Estimates, from a fitted model

# ML-estimated c-axis lattice constant [Angstrom]; ML-estimated highest phonon frequency [cm^-1]; ML-estimated shear modulus [GPa]
Pr2Rh2S (P4/mbm): 5.21, 268, 32.6
In3Rh10 (P63/m): 4.945, 224, 69
ZnFe2Te4 (R-3m): 12.06, 227, 17.5
NiSnSe3 (R-3): 17.79, 256, 20.3
ErSb3 (R-3m): 12.83, 159, 26.4
Mn0.7733In0.058Co0.1353Ga0.3333 (P63/mmc): 6.37, 306, 63
Tb2CuGe2Rh4 (I4/mmm): 7.42, 285, 65
Sr2NdMn2SbO (I4mm): 14.47, 373, 32.4
Bi2Te1.8199S0.8954Se0.2238I0.02 (R-3m): 37.72, 200, 19.2
Os3WS12 (P4/nmm): 6.80, 532, 22.4
HNi2 (I4/mmm): 4.556, 654, 73
Cu3LuBi2 (P-3m1): 6.75, 189, 27.5
InAgIr (P-62m): 5.43, 206, 44.1
ScAgSb2 (P4/nmm): 9.35, 196, 31.1
LaCdAgAs2 (P-3m1): 7.03, 195, 31.9
RuSmSn (P4/nmm): 6.41, 219, 45.0
BaZnBiF (P4/nmm): 9.36, 234, 19.0
Co3Ge0.1In1.9S2 (R-3m): 15.02, 406, 53
Sr3SmGaS6 (R-3c): 13.20, 372, 28.8
Si6P (R-3m): 16.33, 542, 63
Sr0.8Ca0.2CuO2 (P4/mmm): 5.63, 589, 63
Mg2Tb3Nb3O14 (R-3m): 12.80, 850, 72
Sc2BeIr5Bi2 (P4/mbm): 3.816, 442, 75
Ho2Ni6Si0.45Ge2.55 (P-62m): 5.36, 313, 63